Surrogate-model predictions

ML-HSE06 predicts that substitutional Na on the B site next to Be occupying one B site in cubic BN (remark: shallow levels aren't counted) has a location of ε(-1/-2) above the valence band edge of 2.25 eV.